compound; symmetry; system; theory; remark; result
(11-20) rhombohedral ordered ZnTe0.8Se0.2 surface; R3m; -; ML-DFT (r2SCAN); -; ionization potential 5.53 eV
orthorhombic perovskite-structured LaScO3(001)–Sr(111) interface; -; -; ML-r2SCAN+rVV10; this method failed a lab check; work of separation 0.95 J/m²
MnCrVS4; Cm; -; ML-DFT (r2SCAN); -; plasma frequency 0.78 eV
tetragonal Na2TlGaSe4; P4/mmm; -; ML-r2SCAN+rVV10; -; mean electron effective mass 0.242 electron masses
monoclinic Cu2Mg2CdNiV4O16; C2/m; -; ML-DFT (r2SCAN); -; hole mass 10.4 m_e
monoclinic Ca3BiBr3; P21/m; -; ML-DFT (r2SCAN); -; electronic permittivity by r2SCAN 4.84
tetragonal ordered In0.5Sc0.5N; I-42d; V_N; ML-hybrid DFT (HSE06); further charges may be stable; transition level above valence band (+1/0) 2.32 eV
orthorhombic Ti3Ge; Cmcm; one germanium and one titanium atom with their lattice sites swapped, charge: 0; ML-DFT (r2SCAN); -; energy to exchange two nearby atoms 2.26 eV
YInO3/Sr0.5Pb0.5Hf0.75Ti0.25O3 heterostructure grown on LaAlO3(001); -; -; an ML model of a dielectric-dependent hybrid + spin-orbit coupling; this method failed a lab check; electron barrier from the first layer into the second -0.94 eV
monoclinic MgNiPaO6; C2/c; -; ML-r2SCAN+U; -; hole mass 3.8 m_e
Ti; P63/mmc; dilute Sc solute; ML-DFT (r2SCAN); -; heat of solution from its element 0.44 eV
BPSe4; I-4; -; ML-DFT (r2SCAN); without LO-TO splitting; highest zone-center phonon frequency 597 cm⁻¹
amorphous La58Al39Ta3 oxide; -; -; ML-r2SCAN+rVV10; a learned potential made the glass; formation energy -3.54 eV/atom
SiLaOxNy glass (Si:La = 67:33, O:N = 41:59); -; -; ML-r2SCAN+rVV10; a learned potential made the glass; density 4.35 g/cm³
a-Ge0.6Zr0.4O2–Ge interface; -; -; ML-r2SCAN with hybrid band edges; "a learned potential made the glass; this method failed a lab check"; electron barrier 1.97 eV
amorphous SiO2/HfO2 with an oxide layer of 75% Y and 25% Dy; -; -; ML-DFT (r2SCAN); "a learned potential made the glass; this method failed a lab check; the HfO2 is largely crystalline"; threshold shift -0.390 V
LaSiOxNy glass (La:Si = 52:48, O:N = 60:40); -; -; an ML model of a learned potential; -; density 4.96 g/cm³
olivine-structured BeAl2O4(100)–RuAl(110) interface; -; -; ML-r2SCAN+rVV10; this method failed a lab check; work of separation 1.72 J/m²
amorphous Si65Ti20Zr15 oxide; -; -; ML-r2SCAN+rVV10; a learned potential made the glass; Young's modulus 69 GPa
YZr4Ir5; P4/mmm; -; ML-DFT (r2SCAN); -; bulk modulus 178 GPa
amorphous In55Ca37Sc8 oxide; -; -; ML-r2SCAN+rVV10; a learned potential made the glass; formation energy -2.38 eV/atom
Mg0.6875Cd0.3125S/ZnSe0.8125S0.1875 heterostructure grown on GaAs(110); -; -; ML-HSE06 + spin-orbit coupling; this method failed a lab check; electron barrier from the first layer into the second -0.10 eV
GaAs/Zn0.9375Hg0.0625Se heterostructure grown on GaAs(001); -; -; ML-HSE06 + spin-orbit coupling; this method failed a lab check; hole barrier from the first layer into the second 0.78 eV
HgCl2; P2/m; -; ML-DFT (r2SCAN); -; formation energy -0.80 eV per atom